Estimated by a model fitted to DFT

Ag5SbS4 (110) (Cmc21)/KNdS2 (0001) (R-3m) junction; estimated r2SCAN+rVV10; work of separation W_sep: 0.49 J/m²
Immm Sr2PdO3(001) on R-3m KNdS2(0001); estimated r2SCAN+rVV10; work of separation W_sep: 0.45 J/m²
Fm-3m NdS(100) on I4/mmm Hf3Te2(001); estimated r2SCAN+rVV10; work of separation W_sep: 0.54 J/m²
Co2B (101) (I4/mcm)/ZnSnAs2 (110) (I-42d) junction; estimated r2SCAN+rVV10 (remark: this method failed a lab check: work of separation); work of separation W_sep: 2.21 J/m²
PtCoO2 (0001) (R-3m)/SrMg2N2 (0001) (P-3m1) junction; estimated r2SCAN+rVV10 (remark: this method failed a lab check: work of separation); work of separation W_sep: 3.06 J/m²
Mo (100) (Im-3m)/Cr3Si (100) (Pm-3n) junction; estimated r2SCAN+rVV10; work of separation W_sep: 5.62 J/m²
SiSe2 (010) (Ibam)/LiRhO2 (10-14) (R-3m) junction; estimated r2SCAN+rVV10; work of separation W_sep: 0.63 J/m²
Co2Al9 (001) (P21/c)/TiC (100) (Fm-3m) junction; estimated r2SCAN+rVV10; work of separation W_sep: 2.86 J/m²